- CUCl₉ (Ima2, no. 46): ML-HSE06 estimated band gap 3.18 eV
- PbHf₀.₂₅Ti₀.₇₅O₃/Ba₀.₅Sr₀.₅ZrO₃ heterojunction grown on Ba₀.₅Pb₀.₅TiO₃(001): an ML model of a dielectric-dependent hybrid + spin-orbit coupling (remark: this method failed a lab check) electron barrier from PbHf₀.₂₅Ti₀.₇₅O₃ into Ba₀.₅Sr₀.₅ZrO₃ 1.70 eV
- BAs(001) with a TiH₂ overlayer: ML-r2SCAN interfacial energy 1.01 J m⁻²
- ML ZrS₂/TiC(100): ML-r²SCAN+rVV10 unrelaxed work of separation W_sep 0.63 J m⁻²
- CBrF₃ (Cmc2₁, no. 36), (3 1 0) slab: ML-r²SCAN+rVV10 specific surface energy 0.09 J m⁻²
- Cd₁₄AuScZr₂Ti₁₄O₄₈ (R3, no. 146): ML-HSE06 estimated band gap 3.32 eV
- Pt₇In₄Sn (P3̄m1, no. 164): ML-HSE06 estimated band gap 0.00 eV
- La4InZn (P-62m): ML-r²SCAN+rVV10 estimated band gap 0.00 eV